Estimates, from a fitted model

# ML-estimated C_33 [GPa]; ML-estimated volume per atom V₀ [Å³ per atom]
CaTi(CO3)2 is 89 11.25
MgZrSi₂Ru₂Ir₂ is 393 14.10
Mg₀.₀₅₆Hf₀.₀₅₆Al₀.₇₉₉₂Ga₀.₀₈₈₈N is 330 10.95
LuCoB [P-62m] is 208 13.56
K₅Ta₃F₂₀ is 44.0 15.31
Hf₀.₃Ta₀.₇ is 233 19.61
Sn₀.₄₉In₀.₅₁O₂ is 307 11.86
Ba₂Er₂SrO₆ is 187 17.23
Nb5GeB2 is 369 14.33
Cd0.4Au0.6 is 146 18.12
bismuth monosulfide [P6₃/mmc] is 46.2 26.7
Rb₀.₆K₀.₄TaO₃ is 360 13.27
Ba1.33Sr1.67V2S8 is 74 24.5
AsPt is 284 17.02
LuMn₇P₂₀ is 282 14.19
Ti₀.₂₅Mo₀.₇₅B₁.₉₇ is 446 8.58